Values estimated by a neural network for possibly hypothetical materials (not simulated directly).

With ML-r²SCAN+rVV10, we obtain for a-Si$_{19}$B$_{11.4}$P$_{4.1}$O$_{65.5}$ (remark: a learned potential made the glass) a dens. of 2.13 g cm⁻³.
Calculations on a-Ti$_{18.3}$Al$_{7.6}$Zr$_{6.9}$Si$_{1.7}$O$_{65.4}$ with ML-r²SCAN+rVV10 (remark: a learned potential made the glass) yield a dens. of 4.06 g cm⁻³.
With ML-r²SCAN+rVV10, we obtain for amorphous Si84Ta16 oxide (remark: a learned potential made the glass) a dens. of 3.08 g cm⁻³.
Calculations on a-Si$_{16.5}$Al$_{12.8}$Hf$_{12}$O$_{24.1}$N$_{34.7}$ with ML-r²SCAN+rVV10 (remark: a learned potential made the glass) yield a dens. of 5.36 g cm⁻³.